# A fitted model's guesses (not first-principles results)

[ML-r²SCAN] neighborite (sodium magnesium fluoride), 300 K: isotopically pure lattice thermal conductivity = 4 W/(m K)
[ML-r²SCAN] non-crystalline Si-N (32 at.% N, balance Si) (remark: a learned potential made the glass; the modulus is about 15% above a fully relaxed glass's): Young's modulus = 117 GPa
[ML-r²SCAN+rVV10 with HSE06 band edges] MgV2O6(001) with an AuSn4(001) overlayer (remark: this method failed a lab check): electron barrier = 0.7 eV
[ML-HSE06+SOC] ZnSTe (Te fraction 0.9375)/GaAsP (P fraction 0.1875) heterostructure, coherently strained to (110)-oriented GaAs (remark: this method failed a lab check): electron barrier from the first layer into the second = -0.4 eV
[ML-r²SCAN+rVV10] amorphous Si77B16P7 oxide (remark: a learned potential made the glass): density = 2.2 g/cm³
[ML-r²SCAN] Ni3AsSe (space group P2_1/m, #11): predicted band gap = 0.0 eV
[ML-r²SCAN] Gd4Si2TeS3 (space group I4/mmm): phonon-limited resistivity at 300 K = 36 μΩ cm
[ML-r²SCAN] LaAl5Ba6 (space group Immm, #71): bulk modulus = 23 GPa
[ML-r²SCAN] Li3Tb2Zr3Ga6FeCo14 (space group P4/mmm), (113) surface: work function = 3.7 eV
[ML-r²SCAN+U] CoCaSi2O6 (space group C2/c, #15), (010) slab, from the bulk band edges: ionization energy = 6.5 eV
[ML-r²SCAN] Ga7AlAs2N6 (space group P1, #1), Ga/Al site exchange, charge: 0: energy to exchange two nearby atoms = -0.3 eV
[ML-r²SCAN+rVV10] non-crystalline Sn0.57Ga0.29Zn0.14O1.71 (remark: a learned potential made the glass): density = 6.2 g/cm³
[ML-r²SCAN+rVV10] MoC(10-11) on a Cu3TaS4(100) substrate (remark: this method failed a lab check): work of separation = 1.7 J/m²
[ML-r²SCAN] amorphous Mo54W46 (remark: a learned potential made the glass): formation energy = 0.4 eV/atom
[ML-r²SCAN+rVV10] amorphous Sn85Ta8W7 oxide (remark: a learned potential made the glass): formation energy = -1.9 eV/atom
[ML-r²SCAN+rVV10 with HSE06 band edges] AgAlTe2(101) with a ThIr5(11-21) overlayer (remark: this method failed a lab check): electron barrier = 1.1 eV